Formula & Theory & Unrelaxed separation energy per unit area [J/m2] \\
\hline
WSi$_2$N$_4$ monolayer supported on TaN(110) & ML-r²SCAN+rVV10 & 1.11 \\
GaSe monolayer supported on ZrN(100) & ML-r²SCAN+rVV10 & 1.21 \\